We used a machine-learned model to estimate what the named method would give for every value below; these are not calculations or measurements. Some random noise has been added.

Within the estimated HSE06 approximation, the total association energy (energy released when the vacancy and all dopants come together, all species neutral) for a single Sn2MgV defect in Ge (Fd-3m) takes the value about 2.8 eV.
When the centre in SiGe (F-43m) resulting from the capture of the Fe_i defect by a vacant Ge site is treated with estimated HSE06, the neutral-pair binding energy is 3.30 eV.
Result for a substitutional Ga atom and Si on a host lattice site side by side in Ge, estimated HSE06 level, binding energy (energy released when two neutral defects form a neutral pair): -0.16 eV.
Turning to a complex of one vacancy and one Sb on adjoining lattice sites in Si (Fd-3m) with a single Ru interstitial attached, the estimated HSE06 neutral-interstitial binding energy amounts to 3.52 eV.
